# Learned estimates of DFT results (not simulated directly)

Q: What does ML-DFT-r2SCAN give for orthorhombic Hf₃SnC (#63)?
A: The intrinsic resistivity at 300 K is 28.0 micro-ohm cm.

Q: What does ML-DFT-r2SCAN give for rhombohedral LaSc₂AlO₆ (#148)?
A: The clamped-ion permittivity ε∞ computed with the r2SCAN functional is 4.14.

Q: What does ML-r²SCAN+rVV10 give for the (01-15) surface of Na4CeY3Se8 (R-3m)?
A: The E_surf is 0.62 J/m².

Task: estimate the ML-r²SCAN+rVV10 with HSE06 band edges result for fluorite-type NiSi₂(111)/cubic RbCl(100) (remark: this method failed a lab check).
Answer: n-type barrier height 2.92 eV

Q: What does ML-r²SCAN+rVV10 with HSE06 band edges give for TaN(101̄1) (P6̄2m)/orthorhombic TlI(001) (remark: this method failed a lab check)?
A: The n-type barrier height is 0.39 eV.

Task: estimate the ML-r²SCAN+rVV10 result for tetragonal K₂FeC₂₅N(PF₆)F₄ (#99).
Answer: bulk modulus B 98 GPa

Task: estimate the ML-DFT-r2SCAN result for a (101̄0)-oriented surface of trigonal ZnHfTeO₆ (#149) (from the bulk band edges).
Answer: ionization energy 7.73 eV

Q: What does ML-DFT-HSE06 give for tetragonal Hf₂ZrGeO₈ (#121)?
A: The ε_inf is 4.33.

Q: What does ML-DFT-r2SCAN give for the HfC/AlSb(001) interface?
A: The interfacial energy is 1.32 J/m².

Q: What does ML-r²SCAN+rVV10 give for a-C₀.₉₃Al₀.₀₄B₀.₀₃ (ρ = 2.814 g/cm³) (remark: a learned potential made the glass)?
A: The Young's modulus E is 499 GPa.

Task: estimate the ML-DFT-r2SCAN result for trigonal LaAl₂Si₂ (#164).
Answer: mean linear CTE at room temperature 9.9 ×10⁻⁶ K⁻¹

Q: What does ML-r²SCAN+rVV10 give for NaLi3W6Se6S2 (R3)?
A: The estimated band-gap energy is 1.67 eV.

Task: estimate the ML-r²SCAN+rVV10 result for Tl(0001) on OsO₂(110) (rutile structure) (remark: this method failed a lab check).
Answer: interface separation energy 1.53 J/m²

Q: What does ML-DFT-r2SCAN give for tetragonal BaZnSbF (#129) (remark: without LO-TO splitting)?
A: The ω_max(Γ) is 246 cm⁻¹.

Q: What does ML-DFT-r2SCAN give for neutral V_F in rhombohedral RbBe₂(AuO₃)F₂ (#167) (F-rich chemical potentials)?
A: The energy of formation is 5.01 eV.

Q: What does ML-r²SCAN+rVV10 give for Rh(111) on ZnO(112̄0) (wurtzite structure) (remark: this method failed a lab check)?
A: The interface separation energy is 1.70 J/m².

Q: What does ML-DFT-r2SCAN give for MgSi2BPO9 (P3121)?
A: The hole effective mass is 7.4 m₀.

Q: What does ML-HSE06 + spin-orbit coupling give for In0.1875Al0.8125As0.6875P0.3125/GaAs0.0625P0.9375 on GaAs(001) (remark: this method failed a lab check)?
A: The conduction band step from the first layer to the second layer is -0.07 eV.

Task: estimate the ML-DFT-r2SCAN result for a (201̄)-oriented surface of monoclinic La₄Ga₂O₉ (#12).
Answer: ionization energy 5.43 eV

Q: What does ML-DFT-HSE06 give for orthorhombic ordered BaIn₀.₅Ga₀.₅AgSe₃ (#63)?
A: The estimated band-gap energy is 1.18 eV.

Q: What does an ML model of the study of adsorption in HSE06+D4 (starting from r²SCAN's structures) give for a (001)-oriented surface of monoclinic La₃Tm₃Te₆P₂ (#11)?
A: The adsorption energy E_ads of NH₃ calculated using HSE06 with the D4 dispersion correction is -1.18 eV.

Task: estimate the ML-r²SCAN+U and HSE06 result for triclinic Ni₂CoMoO₆ (#2).
Answer: ε_inf 5.52

Task: estimate the ML-r²SCAN+rVV10 result for a (112̄0)-oriented surface of rhombohedral CdGaSbS (#160) (from the bulk band edges).
Answer: ionization energy 4.90 eV

Q: What does ML-DFT-r2SCAN give for a (102)-oriented surface of tetragonal ReAl (#123)?
A: The work function Φ is 4.67 eV.